| compound | method | VBM of the film relative to the substrate [eV] |
|---|---|---|
| cubic CdS(100) deposited on Ge(100) | ML-r2SCAN+rVV10 with HSE06 band edges | -1.9 |
| Fm-3m BaSe(100) on Pnma GeS(001) | ML-r2SCAN+rVV10 with HSE06 band edges | -0.6 |
| GeS(001) deposited on In2O3(110) | ML-r2SCAN+rVV10 with HSE06 band edges | 2.5 |
| TiO2(112) [I41/amd] deposited on InSb(110) | ML-r2SCAN+rVV10 with HSE06 band edges | -3.4 |
| InP(111)B deposited on CuGaS2(101), lattice match 2 | ML-r2SCAN+rVV10 with HSE06 band edges | 0.2 |
| SrMg2Sb2(0001) deposited on RuSb2(010) | ML-r2SCAN+rVV10 with HSE06 band edges | 0.2 |
| Pnma YF3(101) on P-4m2 HgCdTe2(112) [zincblende (110)] | ML-r2SCAN+rVV10 with HSE06 band edges | -5.8 |
| LuVO4(100) deposited on LuNbO4(010) | ML-r2SCAN+rVV10 with HSE06 band edges | 0.1 |